Estimated by a model fitted to DFT

| formula | method | remark | W_sep [J/m^2] |
|---|---|---|---|
| I-42d AgInS2(110) on I-42d CdSnP2(110) | ML-predicted r2SCAN+rVV10 | - | 1.3 |
| P63/mmc Tc(10-11) on Pm-3m Ni3Si(110) | ML-predicted r2SCAN+rVV10 | - | 5.13 |
| V(110) deposited on Sr-terminated SrHfO3(101) | ML-predicted r2SCAN+rVV10 | this method failed a lab check: a work of adhesion's change between two substrates | 1.73 |
| monoclinic CuAl(10-1) grown on tetragonal Zr5Te4(110) | ML-predicted r2SCAN+rVV10 | - | 1.3 |
| Pbam Ru5Si3(100) on Cmc21 Si2N2O(100) | ML-predicted r2SCAN+rVV10 | this method failed a lab check: work of separation | 2.68 |
| B2 TbZn(100) grown on SiO2(001) (P43212) | ML-predicted r2SCAN+rVV10 | this method failed a lab check: work of separation | 3.18 |
| Pm-3m HoTl(100) on Fm-3m YB12(111) | ML-predicted r2SCAN+rVV10 | - | 3.92 |
| hexagonal CdSe(11-20) grown on rhombohedral ZnCO3(10-14) | ML-predicted r2SCAN+rVV10 | - | 0.28 |
| Pnma SrHfO3(010) on P42/nmc HfO2(001) | ML-predicted r2SCAN+rVV10 | - | 1.93 |
| Ru(0001) on BaO-ended BaTiO3(001) (cubic perovskite structure) | ML-predicted r2SCAN+rVV10 | this method failed a lab check: a work of adhesion's change between two substrates | 0.87 |
| tetragonal Ti2N(110) grown on 4H SiC(10-10) | ML-predicted r2SCAN+rVV10 | this method failed a lab check: work of separation | 4.42 |
| orthorhombic WTe2(001) grown on orthorhombic OsAs2(010) | ML-predicted r2SCAN+rVV10 | this method failed a lab check: work of separation | 0.42 |
| Pt(111) on MgTiO3(10−14) (ilmenite structure) | ML-predicted r2SCAN+rVV10 | this method failed a lab check: a work of adhesion's change between two substrates | 1.08 |
| cubic YH2(111) grown on monoclinic Ba2TiO4(001) | ML-predicted r2SCAN+rVV10 | this method failed a lab check: work of separation | 0.68 |
| chalcopyrite-type ZnSnSb2(110) grown on cubic TiPtSn(110) | ML-predicted r2SCAN+rVV10 | - | 2.23 |
| cubic LiZn(111) grown on HfO2(010) (Pbca) | ML-predicted r2SCAN+rVV10 | this method failed a lab check: work of separation | 1.31 |
| rhombohedral Ni3S2(10-11) grown on cubic KZnF3(100) | ML-predicted r2SCAN+rVV10 | this method failed a lab check: work of separation | 0.73 |
| tetragonal La2O2Te(101) grown on hexagonal CdS(10-10) | ML-predicted r2SCAN+rVV10 | - | 0.86 |
| Cmcm ScSi(010) on Fd-3m ZrW2(110) | ML-predicted r2SCAN+rVV10 | - | 3.53 |
| body-centered cubic Na(100) grown on A15 Cr3Si(100) | ML-predicted r2SCAN+rVV10 | - | 1.27 |
| Im-3m Ta(110) on Pm-3m SrTiO3(110) | ML-predicted r2SCAN+rVV10 | this method failed a lab check: work of separation | 2.21 |
| Pm-3n Nb3Pt(110) on Im-3m Mo(110) | ML-predicted r2SCAN+rVV10 | - | 4.82 |
| orthorhombic MoP2(111) grown on ε-GaSe(0001) | ML-predicted r2SCAN+rVV10 | this method failed a lab check: work of separation | 0.32 |
| Re(0001) deposited on TiAl-terminated Ti3AlN(001) | ML-predicted r2SCAN+rVV10 | this method has passed no lab check, and failed one on pairs that react | 4.23 |
| hexagonal SrAgP(10-14) grown on cubic AlSb(100) | ML-predicted r2SCAN+rVV10 | - | 1.3 |
| Fm-3m Co2FeAl(100) on Pm-3m FeCo(110) | ML-predicted r2SCAN+rVV10 | - | 4.4 |
| Im-3m Li(100) on Pm-3m YbIn(110) | ML-predicted r2SCAN+rVV10 | - | 1.41 |
| I4/mcm RbN3(101) on R-3m KDyS2(10-11) | ML-predicted r2SCAN+rVV10 | - | 0.52 |
| Fd-3m LuRh2(100) on Cmcm Gd3NbO7(010) | ML-predicted r2SCAN+rVV10 | this method failed a lab check: work of separation | 2.13 |
| R-3m SrSn2As2(0001) on Fm-3m ThN(111) | ML-predicted r2SCAN+rVV10 | - | 1.32 |
| Al(001) on Hf-ended HfB2(0001) (aluminium diboride structure) | ML-predicted r2SCAN+rVV10 | this method has passed no lab check, and failed one on pairs that react | 4.04 |
| orthorhombic TiSi(001) grown on cubic CoSi2(110) | ML-predicted r2SCAN+rVV10 | - | 2.8 |